Estimates for ideal, clean interfaces

{"compound": "NbRu (110) on YSb (100)", "method": "ML-predicted r²SCAN+rVV10", "ideal work of separation [J m-2]": 2.4}
{"compound": "Pbcn V2C(010) on Pm-3m MgAg(110)", "method": "ML-predicted r²SCAN+rVV10", "ideal work of separation [J m-2]": 2.7}
{"compound": "Li (111) on SmRh (100)", "method": "ML-predicted r²SCAN+rVV10", "ideal work of separation [J m-2]": 2.5}
{"compound": "Ba2ZnAs2 (010) on TlBr (110)", "method": "ML-predicted r²SCAN+rVV10", "ideal work of separation [J m-2]": 0.7}